Surrogate-model predictions

B replacing Mo paired with Se replacing S (B_{Mo}–Se_{S}) in molybdenite (MoS2) in P63/mmc was studied in estimated HSE06 (remark: shallow levels aren't counted), where its E(−/0) - E_VBM equals 0.21 eV.
Within ML-estimated HSE06, Mg replacing B paired with an interstitial F atom (Mg_{B}–F_{i}) in hexagonal BN (remark: shallow levels aren't counted) is found to have an E(0/+) - E_VBM of 0.82 eV.
Within ML-predicted HSE06, Li replacing Ce paired with an O monovacancy (Li_{Ce}–V_{O}) in ceria (CeO2) (remark: shallow levels aren't counted) is found to have an E(0/+) - E_VBM of 1.23 eV.
Within ML-HSE06, C replacing O paired with an Al monovacancy (C_{O}–V_{Al}) in α-Al2O3 in R-3c (remark: shallow levels aren't counted) is found to have an E(3+/5+) - E_VBM of 1.12 eV.
Si on C's site next to interstitial Fe in C in Fd-3m was studied in ML-estimated HSE06 (remark: shallow levels aren't counted), where its E(+/2+) - E_VBM equals 0.88 eV.
Within ML-predicted HSE06, Ag replacing Si paired with O replacing C (Ag_{Si}–O_{C}) in 4H-SiC in P63mc (remark: shallow levels aren't counted) is found to have an E(−/0) - E_VBM of 1.59 eV.
A substitutional Te impurity paired with an interstitial Fe atom (Te_{Si}–Fe_{i}) in diamond cubic Si in Fd-3m was studied in ML-estimated HSE06 (remark: shallow levels aren't counted), where its E(+/2+) - E_VBM equals 0.56 eV.
An interstitial Cu atom paired with an interstitial Cu atom (Cu_{i}–Cu_{i}) in β-Ga2O3 was studied in surrogate HSE06 (remark: shallow levels aren't counted), where its E(2+/3+) - E_VBM equals 1.54 eV.
S replacing O paired with an O monovacancy (S_{O}–V_{O}) in tetragonal SnO was studied in estimated HSE06 (remark: shallow levels aren't counted), where its E(0/2+) - E_VBM equals 0.32 eV.
Within ML-HSE06, an O monovacancy paired with an interstitial Na atom (V_{O}–Na_{i}) in sinoite (Si2N2O) (remark: shallow levels aren't counted) is found to have an E(−/0) - E_VBM of 4.89 eV.
Within ML-HSE06, Zr replacing Si paired with an interstitial vanadium atom in alpha-quartz SiO2 in P3221 (remark: shallow levels aren't counted) is found to have an E(−/0) - E_VBM of 6.39 eV.
Nb replacing Ge paired with Nb replacing Ge (Nb_{Ge}–Nb_{Ge}) in hexagonal GeO2 was studied in surrogate HSE06 (remark: shallow levels aren't counted), where its E(0/+) - E_VBM equals 4.43 eV.
S on O's site next to Si on Zr's site in HfZrO4 in Pc (an ordered alloy) was studied in ML-predicted HSE06 (remark: shallow levels aren't counted), where its E(6+/8+) - E_VBM equals 0.64 eV.
Ta on Hf's site next to interstitial Cu in monoclinic HfO2 in P21/c was studied in estimated HSE06 (remark: shallow levels aren't counted), where its E(+/2+) - E_VBM equals 4.17 eV.
Within surrogate HSE06, an interstitial K atom paired with an interstitial Ni atom (K_{i}–Ni_{i}) in cubic magnesium oxide MgO in Fm-3m (remark: shallow levels aren't counted) is found to have an E(3+/4+) - E_VBM of 0.03 eV.
Within surrogate HSE06, Cl on P's site next to Sn on In's site in zinc-blende InP in F-43m (remark: shallow levels aren't counted) is found to have an E(2+/3+) - E_VBM of 0.43 eV.
Al on Ti's site next to Mn on Ti's site in anatase TiO2 in I41/amd was studied in surrogate HSE06 (remark: shallow levels aren't counted), where its E(2−/−) - E_VBM equals 2.46 eV.
Within ML-predicted HSE06, an interstitial C atom paired with an interstitial O atom (C_{i}–O_{i}) in zinc-blende GaSb in F-43m (remark: shallow levels aren't counted) is found to have an E(0/2+) - E_VBM of 0 eV.
Ca replacing In paired with Si replacing In (Ca_{In}–Si_{In}) in cubic In2O3 was studied in ML-predicted HSE06 (remark: shallow levels aren't counted), where its E(+/2+) - E_VBM equals 0.36 eV.
Within ML-predicted HSE06, a substitutional Sr impurity paired with an interstitial C atom (Sr_{Ge}–C_{i}) in α-Ge (remark: shallow levels aren't counted) is found to have an E(−/0) - E_VBM of 0.52 eV.
Within ML-HSE06, an interstitial H atom paired with an interstitial vanadium atom in wurtzite AlN (remark: shallow levels aren't counted) is found to have an E(0/+) - E_VBM of 3.63 eV.
Within estimated HSE06, F replacing O paired with La replacing Ga (F_{O}–La_{Ga}) in monoclinic indium gallium zinc oxide InGaZnO4 in P2/m (alloy in an ordered configuration) (remark: shallow levels aren't counted) is found to have an E(+/2+) - E_VBM of 0.04 eV.
Within ML-HSE06, Re replacing Al paired with a native La interstitial (Re_{Al}–La_{i}) in rhombohedral perovskite LaAlO3 (remark: shallow levels aren't counted) is found to have an E(2+/3+) - E_VBM of 3.86 eV.
K replacing Ga paired with Lu replacing Ga (K_{Ga}–Lu_{Ga}) in zinc-blende GaAs in F-43m was studied in ML-estimated HSE06 (remark: shallow levels aren't counted), where its E(−/0) - E_VBM equals 0.5 eV.
Mg on Ca's site next to Ti on Ca's site in CaF2 in Fm-3m was studied in ML-HSE06 (remark: shallow levels aren't counted), where its E(0/+) - E_VBM equals 6.39 eV.
Ta replacing Zr paired with an interstitial Cl atom (Ta_{Zr}–Cl_{i}) in monoclinic ZrO2 in P21/c was studied in ML-estimated HSE06 (remark: shallow levels aren't counted), where its E(0/+) - E_VBM equals 3.3 eV.
Cl on O's site next to Sr on Si's site in HfSiO4 in I41/amd was studied in estimated HSE06 (remark: shallow levels aren't counted), where its E(2+/3+) - E_VBM equals 0.27 eV.
Mg replacing Zr paired with an interstitial H atom (Mg_{Zr}–H_{i}) in tetragonal ZrSiO4 in I41/amd was studied in estimated HSE06 (remark: shallow levels aren't counted), where its E(3−/−) - E_VBM equals 5.76 eV.
A N-on-Ga antisite defect paired with P replacing N (N_{Ga}–P_{N}) in wurtzite GaN in P63mc was studied in surrogate HSE06 (remark: shallow levels aren't counted), where its E(+/2+) - E_VBM equals 0.83 eV.
Ag on Si's site next to B on Ge's site in zinc-blende SiGe in F-43m (an ordered alloy) was studied in estimated HSE06 (remark: shallow levels aren't counted), where its E(−/0) - E_VBM equals 0.32 eV.
Within ML-predicted HSE06, a Cu monovacancy paired with an interstitial F atom (V_{Cu}–F_{i}) in cuprite (Cu2O) (remark: shallow levels aren't counted) is found to have an E(0/+) - E_VBM of 0.01 eV.
Within ML-predicted HSE06, Ga on Ti's site next to Zn on Ti's site in tetragonal SrTiO3 in I4/mcm (remark: shallow levels aren't counted) is found to have an E(−/0) - E_VBM of 0.59 eV.